DyCoGa₂ [Cmcm] was studied in ML-r2SCAN meta-GGA, where its shear elastic modulus equals 44 GPa. CaSr2Al9 [R-3m] was studied in ML-r2SCAN meta-GGA, where its shear elastic modulus equals 35 GPa. Within ML-r2SCAN+U, Be₂Fe₂PbSiO₈ [R3] is found to have a shear elastic modulus of 47 GPa. Sr₅Li₂Mo₄O₁₅ [I4/mmm] was studied in ML-r2SCAN+rVV10, where its shear elastic modulus equals 81 GPa. Ca6MgIn3 [P21/m] was studied in ML-r2SCAN meta-GGA, where its shear elastic modulus equals 18 GPa. Within ML-r2SCAN meta-GGA, Th2ZrC3 [Pmc21] is found to have a shear elastic modulus of 65 GPa. Li2CoCrS4 [C2/m] was studied in ML-r2SCAN meta-GGA, where its shear elastic modulus equals 46 GPa. La₃NiSn₃Ge₂ [P6̄2m] was studied in ML-r2SCAN meta-GGA, where its shear elastic modulus equals 27 GPa.